Surrogate-model predictions for materials that may not exist (not calculations)

Task: estimate the ML-DFT-r2SCAN result for Ge10H9NO4 in R3.
Answer: non-SOC r2SCAN band gap 2.6 eV

Task: estimate the ML-DFT-r2SCAN result for NbLaO4 in P2/c.
Answer: non-SOC r2SCAN band gap 3.9 eV

Q: What does ML-DFT-r2SCAN give for AuSbSe in C2/c?
A: The non-SOC r2SCAN band gap is 0.2 eV.

Task: estimate the ML-DFT-r2SCAN result for Ag4Na2Se3 in C2/m.
Answer: non-SOC r2SCAN band gap 0.2 eV

Q: What does ML-DFT-r2SCAN give for C6H8Na2O11Se2 in P-1?
A: The non-SOC r2SCAN band gap is 3.1 eV.

Task: estimate the ML-DFT-r2SCAN result for BaInNbO5 in C2/c.
Answer: non-SOC r2SCAN band gap 3.1 eV

Task: estimate the ML-DFT-r2SCAN result for Rb2CdZnF6 in Fm-3m.
Answer: non-SOC r2SCAN band gap 4.2 eV

Task: estimate the ML-DFT-r2SCAN result for FrRb2NaAg2F12 in P-1.
Answer: non-SOC r2SCAN band gap 1.1 eV

Q: What does ML-DFT-r2SCAN give for KGeF3 in Pmn21?
A: The non-SOC r2SCAN band gap is 4.5 eV.

Task: estimate the ML-DFT-r2SCAN result for LaTeCl in P4/nmm.
Answer: non-SOC r2SCAN band gap 0.9 eV

Q: What does ML-DFT-r2SCAN give for TlBa2RbF8 in P21?
A: The non-SOC r2SCAN band gap is 3.9 eV.

Q: What does ML-DFT-r2SCAN give for CsAsP2S6 in P2/c?
A: The non-SOC r2SCAN band gap is 2.4 eV.

Task: estimate the ML-DFT-r2SCAN result for Bi2Pb5S8 in Cmmm.
Answer: non-SOC r2SCAN band gap 0.6 eV

Task: estimate the ML-DFT-r2SCAN result for Sn5P6O24 in R-3.
Answer: non-SOC r2SCAN band gap 4.2 eV

Task: estimate the ML-DFT-r2SCAN result for GaMgLiP2 in Fdd2.
Answer: non-SOC r2SCAN band gap 1.7 eV

Task: estimate the ML-DFT-r2SCAN result for C12H12B2 in P-1.
Answer: non-SOC r2SCAN band gap 3.3 eV

Task: estimate the ML-DFT-r2SCAN result for ZnGd2O4 in Fd-3m.
Answer: non-SOC r2SCAN band gap 2.8 eV

Q: What does ML-DFT-r2SCAN give for TcMgLiH6 in P-43m?
A: The non-SOC r2SCAN band gap is 1.8 eV.

Task: estimate the ML-DFT-r2SCAN result for Cs2AgP in Cmcm.
Answer: non-SOC r2SCAN band gap 1.2 eV

Task: estimate the ML-DFT-r2SCAN result for C10H12S3 in C2/m.
Answer: non-SOC r2SCAN band gap 2.0 eV

Q: What does ML-DFT-r2SCAN give for Ga2BeTe3Se in P1?
A: The non-SOC r2SCAN band gap is 1.5 eV.

Q: What does ML-DFT-r2SCAN give for NdMg2SbO6 in R-3 (remark: 4f levels left out)?
A: The non-SOC r2SCAN band gap is 4.5 eV.

Q: What does ML-DFT-r2SCAN give for Ca2Mg2P2O in I4/mmm?
A: The non-SOC r2SCAN band gap is 1.6 eV.

Q: What does ML-DFT-r2SCAN give for SrSO4 in P2/c?
A: The non-SOC r2SCAN band gap is 6.5 eV.